Ge6K16Cu2Br4N2O6P2 (space group P21/c) by ML-r2SCAN+rVV10 => energy separation to the next valence band of the same spin 0.003 eV
PbSr2Eu2Cl10 (space group I4/mmm) by ML-r2SCAN+rVV10 => energy separation to the next valence band of the same spin 0.001 eV